Estimated by a model fitted to DFT

alpha-quartz silica, K interstitial defect paired with a F-on-O substitution (Kᵢ–F_O) by estimated hybrid DFT (HSE06) → E_bind for Fermi level at the conduction band minimum (> 0 is attractive) 0 eV